tetragonal Sr$_{6}$ScGa$_{12}$Si$_{3}$Ag$_{8}$Au$_{9}$ (No. 115) was studied in ML-DFT-r2SCAN, where its maximum plasma energy ħω_p equals 5.13 eV.

Within ML-DFT-r2SCAN, Sc6Rh5Pt (Cmmm) is found to have an atomisation energy per atom including spin-orbit effects of 5.75 eV/atom.

tetragonal CrGe (No. 123) was studied in ML-DFT-r2SCAN, where its reflectance dip wavelength equals 492 nm.

Within ML-DFT-r2SCAN, monoclinic Li$_{3}$Cu$_{2}$O$_{4}$ (No. 12) is found to have an elastic constant C$_{33}$ of 155 GPa.